In place of calculations or measurements, all entries below give a machine-learned model's estimate of what the named method would yield. Some random noise has been added.

The minimum segregation energy (interface minus semiconductor interior, at the most favourable site) for a single Fe interstitial at the tantalum digermanide/silicon(100) interface (remark: an idealized interface), according to ML-estimated DFT (r2SCAN), is -2.3 eV.
ML-estimated DFT (r2SCAN) interfacial segregation energy (energy at the preferred interface site, taking the semiconductor interior as zero) for the titanium/SiGe(110) interface with a single S atom replacing Si (remark: an idealized interface): -3.4 eV.
Entry for an interstitial Pd atom placed at the tantalum disilicide (CrSi2 type)-on-germanium(110) interface (remark: an idealized interface): ML-estimated DFT (r2SCAN) segregation energy (negative when the best interface site is more stable than a site inside the semiconductor) = about -2.23 eV.
With ML-estimated DFT (r2SCAN), the segregation energy per dopant atom for an interface between Lu5Si3 and silicon(100) containing a substitutional Mg atom (remark: an idealized interface) is about -2.4 eV.
The ML-estimated DFT (r2SCAN) result for the interface segregation energy (referenced to the dopant inside the semiconductor, negative if the best interface site attracts it) of lanthanum dicarbide on silicon(100) with a substitutional C atom at the interface (remark: an idealized interface) is -0.29 eV.
